## As2Cs2LiLu [No. 72]
ML-r2SCAN+rVV10 results
electron effective mass along c: 0.49 m_e

## AlMgMnO4 [No. 91]
ML-r2SCAN+U results
electron effective mass along c: 7.4 m_e

## Ag2BiLaS4 [No. 74]
ML-r2SCAN results
electron effective mass along c: 0.43 m_e

## DySbTe3 [No. 160]
ML-r2SCAN+rVV10 results
electron effective mass along c: 0.73 m_e

## C17H15BrO [No. 5]
ML-r2SCAN+rVV10 results
electron effective mass along c: 4.4 m_e

## Na4Ga6Cu6PoO20 [C2/c]
ML-r2SCAN results
electron effective mass along c: 2.66 m_e

## KBaNiUO6 [P4/nmm]
ML-r2SCAN results
electron effective mass along c: 16.1 m_e

## OsSBrCl [Imm2]
ML-r2SCAN+rVV10 results
electron effective mass along c: 6.8 m_e

## I5PSr4 [No. 12]
ML-r2SCAN+rVV10 results
electron effective mass along c: 0.48 m_e

## BrClF8Li5Na5 [No. 11]
ML-r2SCAN+rVV10 results
electron effective mass along c: 0.57 m_e

## BaZnF4 (barium zinc fluoride) [No. 63]
ML-r2SCAN results
electron effective mass along c: 0.53 m_e

## BaBr2O2SbSn [No. 107]
ML-r2SCAN+U results
electron effective mass along c: 3.7 m_e

## I2O6Pt [No. 61]
ML-r2SCAN+rVV10 results
electron effective mass along c: 1.35 m_e

## CaS3Te [No. 19]
ML-r2SCAN+rVV10 results
electron effective mass along c: 0.78 m_e

## BaF6TlV [No. 156]
ML-r2SCAN+U results
electron effective mass along c: 21.9 m_e

## Be2NbO6Tl [No. 31]
ML-r2SCAN results
electron effective mass along c: 0.60 m_e

## GaO4V [No. 82]
ML-r2SCAN results
electron effective mass along c: 2.76 m_e

## LuCuS2 [P63/mmc]
ML-r2SCAN results
electron effective mass along c: 0.87 m_e

## Au2Cs4Pt [No. 122]
ML-r2SCAN results
electron effective mass along c: 0.65 m_e

## Ba3Bi2O9W [No. 165]
ML-r2SCAN results
electron effective mass along c: 1.17 m_e

## F3Rb2 [No. 36]
ML-r2SCAN results
electron effective mass along c: 13.6 m_e

## Fe2O7Rb2 [No. 15]
ML-r2SCAN+U results
electron effective mass along c: 13.5 m_e

## Ba2BiK6Sb4ScTl2 [No. 2]
ML-r2SCAN+rVV10 results
electron effective mass along c: 1.05 m_e

## Ho4O9Sr3 [No. 146]
ML-r2SCAN results
electron effective mass along c: 0.46 m_e

## Sb4As2Se3O6 [P-3m1]
ML-r2SCAN+rVV10 results
electron effective mass along c: 1.23 m_e

## Ba3Mn2TiO9 [R-3m]
ML-r2SCAN+U results
electron effective mass along c: 12.4 m_e

## Cl18K2MgNb6 [No. 4]
ML-r2SCAN+U results
electron effective mass along c: 12.9 m_e

## Rb2Li2PdO4 [C2/m]
ML-r2SCAN results
electron effective mass along c: 2.68 m_e

## As3Ba3Y [No. 15]
ML-r2SCAN+rVV10 results
electron effective mass along c: 0.46 m_e

## GeNaO4Sc [No. 62]
ML-r2SCAN results
electron effective mass along c: 0.54 m_e

## AcNiO6Ru [No. 149]
ML-r2SCAN+U results
electron effective mass along c: 6.0 m_e

## Na2Al4O7 [P-3]
ML-r2SCAN results
electron effective mass along c: 0.45 m_e